Machine-learning estimates, not calculations

{"compound": "tetragonal CuAl₂ (211) on orthorhombic YCuS₂ (100)", "method": "surrogate r2SCAN+rVV10", "remark": "this method failed a lab check: work of separation", "work of separation [J/m²]": 0.9}
{"compound": "cubic LaCd (110) on orthorhombic AlInN₂ (110) [wurtzite (10-10)]", "method": "surrogate r2SCAN+rVV10", "remark": "this method failed a lab check: work of separation", "work of separation [J/m²]": 2.7}
{"compound": "P42/n Zr3Si(100) on R-3m RbLaO2(10-14)", "method": "surrogate r2SCAN+rVV10", "remark": "this method failed a lab check: work of separation", "work of separation [J/m²]": 1.4}
{"compound": "hexagonal TaB₂ (101̄2) on hexagonal C (0001)", "method": "surrogate r2SCAN+rVV10", "work of separation [J/m²]": 1}
{"compound": "cubic NiMnSb (110) on trigonal PtSe₂ (0001)", "method": "surrogate r2SCAN+rVV10", "work of separation [J/m²]": 0.9}
{"compound": "rhombohedral PtCoO₂ (0001) on cubic PbS (111)", "method": "surrogate r2SCAN+rVV10", "remark": "this method failed a lab check: work of separation", "work of separation [J/m²]": 1.8}
{"compound": "cubic SmRh (110) on hexagonal PdTe (101̄0)", "method": "surrogate r2SCAN+rVV10", "work of separation [J/m²]": 2}
{"compound": "Pm-3m YPd3(100) on Pm-3m SmRh(111)", "method": "surrogate r2SCAN+rVV10", "work of separation [J/m²]": 3.3}